Output of a DFT surrogate for real and hypothetical materials (not first-principles results):

TiV3Cr12N16 [R3m]; ML-DFT (r2SCAN); interband contribution to ε2 at 2 eV: 14.6
ZrAuIn2 [Cmcm]; ML-DFT (r2SCAN); average interband contribution to Im(ε) in the 800–2500 nm range: 34.4
Sc2Pd5In [Pbam]; ML-DFT (r2SCAN); interband contribution to ε2 at 1 eV: 24.1
tetragonal BaTe3(001)/chalcopyrite MgGeAs2(001); ML-r²SCAN+rVV10 with HSE06 band edges; CBO (film − the substrate): -0.44 eV
La4CuPt [R-3m]; ML-DFT (r2SCAN); VLT (10 nm film): 28.9 %
Na5TlBi6O13 [P2_1/c]; ML-r²SCAN + SOC; valence-band spin-splitting strength αv: 0.0000 eV Å
Li2Ag4GeBr8 [C2/m]; ML-r²SCAN+rVV10; cohesive energy: 2.90 eV atom⁻¹
CuRb2PS2 [I-4m2], Cu vacancy (V_Cu), under the most favorable growth conditions for the defect; ML-r²SCAN with HSE06 band edges (remark: further charges may be stable); charge-state 0 formation energy (EF at the VB maximum): 0.72 eV